Estimates, from a fitted model

For each compound: ML-estimated melting point T_m [K]; ML-estimated volume per atom [Å³ per atom]
Cs4TbMn2Br11, 1002, 35
O6SY2, 1806, 12.0
MgLi2GeS4, 1183, 21
europium dibromide, 1044, 32
Os0.2Ni0.8, 1640, 11.5
AsF4.95H0.05, 209, 14.9
ZnKCl3, 582, 26
Al2GeO5, 1983, 10.7
In2NdNa2K3Br14, 712, 33
GaAs0.86Bi0.14, 1171, 24
antimony(V) selenide, 684, 28
YCl, 1324, 27
BaSi3, 1277, 23
HfS, 2474, 17.1
Ag13Eu7, 1015, 25
Yb2F (I4/mcm), 1334, 23